* amorphous Ga21As3Al76: ML-r2SCAN+rVV10 (remark: a learned potential made the glass) formation energy -0.01 eV/atom